Bi2NiRuO6 [P21/c], at 300 K; ML-r²SCAN; Cv-weighted anharmonic phonon linewidth as % of frequency 4.13
LiPbPaS4 (lithium lead protactinium sulfide) [Imma]; ML-r2SCAN+rVV10; mh* (∥ c) 0.91 m_0